| compound | symmetry | system | functional | remark | result |
|---|---|---|---|---|---|
| SrCdO3 | R-3 | - | ML-hybrid DFT (HSE06) | - | ion-clamped dielectric constant 3.63 |
| largely disordered SrRu on amorphous ZrO2 | - | - | ML-DFT (r2SCAN) | a learned potential made the glass | work of separation with slabs frozen at the interface geometry 3.56 J/m² |
| a-Ge8As41Te10Se41 | - | - | ML-r2SCAN+D3 | a learned potential made the glass | E_form -0.01 eV/atom |
| a-Zr0.93Al0.07O1.152N0.542 | - | - | ML-r2SCAN with HSE06's shift | a learned potential made the glass; this method failed a lab check | predicted optical gap E_opt from Tauc extrapolation 3.35 eV |
| monolayer SnSe2 supported on PdBi2 | - | - | ML-r2SCAN+rVV10 | - | unrelaxed interfacial cleavage energy 0.54 J/m² |
| amorphous SiO2/HfO2 stack with an oxide layer whose cations are 75% cesium and 25% gallium | - | - | ML-DFT (r2SCAN) | a learned potential made the glass; this method failed a lab check; the HfO2 is largely crystalline | shift in threshold voltage -1.750 V |
| Cu9NiPd2Pt2Au4 | Pmm2 | - | ML-DFT (r2SCAN) | - | modulus of rigidity 51 GPa |
| a-La23Sb15Te41Se21 | - | - | ML-DFT (r2SCAN) | a learned potential made the glass | zero-frequency dielectric constant 30.0 |
| RbMgCoF6 | C2/c | - | ML-r2SCAN+U | - | conduction-band effective mass 48 m0 |
| K2TlPuBr6 | P-1 | - | ML-r2SCAN+U+rVV10 and HSE06 | - | low-frequency dielectric constant 7.4 |
| amorphous SiO2/HfO2 with an oxide layer of 50% Nb and 50% V, at 10.9×10¹⁴ cations/cm² | - | - | ML-DFT (r2SCAN) | a learned potential made the glass; this method failed a lab check; the HfO2 is largely crystalline | shift in threshold voltage -0.267 V |
| ZrRuOsGe | F-43m | temperature: 300 | ML-r2SCAN+rVV10 | - | r2SCAN-BTE orientationally averaged lattice thermal conductivity at 300 K in the isotopically pure limit 14.9 W/m·K |
| V in Pt at 600 K | - | - | ML-DFT (r2SCAN) | - | grain-boundary segregation free energy ΔG_seg 0.00 eV |
| SrAg2Al5 | Immm | (001) surface plane | ML-DFT (r2SCAN) | - | vacuum work function 3.39 eV |
| hexagonal Ho (0001)/orthorhombic AlGaN2 (010) [wurtzite (10-10)] junction | - | - | ML-r2SCAN+rVV10 | this method failed a lab check | work of interfacial separation 3.20 J/m² |
| Cu3Si3B2 | P-1 | - | ML-DFT (r2SCAN) | - | predicted Eg 0.00 eV |
| Bi2O2(SeO4) | C2/c | Cl_O | ML-r2SCAN with HSE06 band edges | further charges may be stable | donor level (+1/0) above Ev 2.46 eV |
| Pm-3m VTc(110) on P-4m2 CdZnTe2(100) [zincblende (110)] | - | - | ML-r2SCAN+rVV10 with HSE06 band edges | this method failed a lab check | Ec − EF at the interface 0.20 eV |
| NaCd2InTe4 | I-42m | (102) surface plane | ML-DFT (r2SCAN) | - | valence band maximum below the vacuum level 5.49 eV |
| amorphous Si0.7Ge0.3O1.71N0.19 on 4H-SiC | - | - | ML-r2SCAN with hybrid band edges | a learned potential made the glass; this method failed a lab check | conduction-edge offset (Si0.7Ge0.3O1.71N0.19 relative to 4H-SiC) 1.76 eV |
| ZnO2 | P1 | - | ML-DD-RSH-CAM with spin-orbit coupling | - | predicted Eg 6.05 eV |
| SrCa2GeS4 | Cm | Sr–Ca antisite pair, charge: 0 | ML-r2SCAN+rVV10 | - | energy cost of swapping two nearby atoms -0.23 eV |
| PtIn2 contact to InAlAs2 (110) | - | - | ML-r2SCAN with HSE06 band edges | this method failed a lab check | Ec − EF at the interface 0.68 eV |
| MgBeSi2N4 | I-4 | - | ML-DFT (r2SCAN) | - | electronic part of the relative permittivity at the r²SCAN level 4.28 |
| a-Ga8Ge36Te24Se32 | - | - | an ML model of a learned potential | - | density (d) 4.94 g cm⁻³ |
| Sr6O5S | Pc | - | ML-r2SCAN+rVV10 | - | E_f -2.89 eV/atom |
| LiSrLuS3 | C2/m | - | ML-hybrid DFT (HSE06) | - | predicted Eg 2.64 eV |
| Nb4NiP | P4/nbm | (111) surface plane | ML-DFT (r2SCAN) | - | vacuum work function 3.94 eV |
| Fe4AgIn5 | P4/mmm | - | ML-DFT (r2SCAN) | - | modulus of rigidity 38.0 GPa |
| copper aluminum selenide | I-42d | V_Al^{0}, in the aluminum-rich limit | ML-DFT (r2SCAN) | - | ΔEf 3.49 eV |
| C4H14Br2N2 | P21/c | - | ML-r2SCAN+rVV10 | - | modulus of rigidity 6.4 GPa |
| monolayer MoSSe (S side down) supported on In (101) | - | - | ML-r2SCAN+rVV10 with HSE06 band edges | this method failed a lab check | Ec − EF at the interface 0.18 eV |